These notes report only estimates from a machine-learned model of what the named methods would give, not calculations or measurements. Some random noise has been added.

With the estimated HSE06 functional, the defect-pair binding energy (all species neutral, positive for attraction) for the first-neighbour pair formed by Se at a site normally held by S and the vanadium interstitial in bulk 2H-WS2 works out to about 0.0 eV.
The short answer is that the estimated r2SCAN work of separation for an interface holding H at 0.20 monolayer coverage between CuZn(110) and TaN(001) (rock salt structure) (remark: not checked against measurements) is 1.1 J/m².
Note that the estimated r2SCAN+rVV10 relaxed separation work for Al(111) on Zr-ended aluminium diboride-type ZrB2(0001) with S at 13.2 atoms per nm² between them (remark: this method has passed no lab check, and failed one on pairs that react) is about 2.1 J/m².
Within estimated r2SCAN, the energy of segregation (dopant at the optimal interface site minus dopant in the semiconductor) for a single vanadium interstitial at the plane of contact between Al and Si(110) (remark: an idealized interface) comes to -3.0 eV.
